Rough figures, taken from calculations and perturbed at random.

Evaluating the partition energy in In0.5Ga0.5P relative to GaAs for F as an interstitial at the interface of In0.5Ga0.5P on GaAs(001) (1.56×10¹⁴ per cm²) with approximate HSE06 hybrid DFT gives 0.1 eV.
Approximate r2SCAN+rVV10 with HSE06 band edges predicts the hole barrier from the film into the substrate for YPtSb (110)/LuNbO4 (110) to be about 4.21 eV.
If approximate HSE06 hybrid DFT is used for the germanium–oxygen complex (Ge(La)–O(i)) in hexagonal La2O3, the resulting (3+/2+) charge transition level below the CBM is about 4.77 eV.
The value we adopt for the approximate HSE06 hybrid DFT (2−/4−) charge transition level below the CBM of the magnesium–magnesium complex (Mg(Zr)–Mg(Zr)) in monoclinic ZrO2 is about 2.96 eV.
Next is substitutional Al on Ge or Si sites at the Si0.5Ge0.5/Si(001) interface (2D concentration of 0.84×10¹⁴ atoms per cm²) (remark: the alloy is an ordered stand-in), where approximate r2SCAN meta-GGA puts the E_seg (from bulk Si) at about -0.28 eV.
Estimated hole barrier from the bottom layer into the top layer for the MoSTe/Mo0.75W0.25S2 vdW heterojunction (remark: this method failed a lab check: barrier for holes) (approximate r2SCAN+rVV10 with HSE06 band edges): -1.79 eV.
The entry for monoclinic Al2O3 (100)/cubic CdS (100) records the approximate r2SCAN+rVV10 with HSE06 band edges electron barrier from the substrate into the film as 2.9 eV.
For the Sn_Si defect at film site 9 of Si/a-Ti0.50Si0.50 interface sample 1 (coordination environment: 6 Ti, 3 Si), the segregation energy ΔE_seg vs. bulk at the approximate r2SCAN (VASP, relaxed, spin orbit: False) level of theory is 0.6 eV.
For the metastable (+/0) charge transition level above the VBM for Mg on Hf's site next to interstitial Li in monoclinic HfO2 (P21/c) (remark: the host may rearrange around Mg_Hf–Li_i(+1)), the approximate HSE06 hybrid DFT value is about 0.95 eV.
For the electron barrier from the substrate into the film for hexagonal BN (0001)/YCuS2 (100), the approximate r2SCAN+rVV10 with HSE06 band edges value is 2.3 eV.
The predicted association energy (isolated defects minus complex) for neutral pair from neutral constituents for the arsenic–magnesium complex (As(N)–Mg(Ga)) in wurtzite GaN (P63mc) (remark: As_N–Mg_Ga can rearrange into a lower defect), using approximate HSE06 hybrid DFT, is 0.4 eV.
The approximate HSE06 hybrid DFT number for the (3+/2+) charge transition level below the CBM of the fluorine–molybdenum complex (F(O)–Mo(In)) in bixbyite In2O3 is 1.03 eV.
